# Values estimated by a neural network for known or invented materials

We ran ML-r²SCAN+rVV10 with HSE06 band edges on monolayer WSe2 supported on Pt3Sn(111) (remark: this method failed a lab check) and found that its n-type Schottky barrier height is 0.97 eV.

We ran ML-r²SCAN+rVV10 with HSE06 band edges on monolayer PdSe2 on graphite (remark: this method failed a lab check) and found that its n-type Schottky barrier height is 0.99 eV.

We ran ML-r²SCAN+rVV10 with HSE06 band edges on monolayer SnO supported on W(100) (remark: this method failed a lab check) and found that its n-type Schottky barrier height is 2.01 eV.

When monolayer PtTe2 on AuAl2(111) is calculated with ML-r²SCAN+rVV10 with HSE06 band edges (remark: this method failed a lab check), the n-type Schottky barrier height is 0.79 eV.

When monolayer PdSe2 supported on Ti(10-11) is calculated with ML-r²SCAN+rVV10 with HSE06 band edges (remark: this method failed a lab check), the n-type Schottky barrier height is 1.19 eV.

When monolayer SnS supported on NbS2 is calculated with ML-r²SCAN+rVV10 with HSE06 band edges (remark: this method failed a lab check), the n-type Schottky barrier height is 1.88 eV.

When monolayer ZrSe3 supported on ZrSiS is calculated with ML-r²SCAN+rVV10 with HSE06 band edges (remark: this method failed a lab check), the n-type Schottky barrier height is 0.39 eV.

When monolayer PtS2 supported on Sn(101) is calculated with ML-r²SCAN+rVV10 with HSE06 band edges (remark: this method failed a lab check), the n-type Schottky barrier height is 0.78 eV.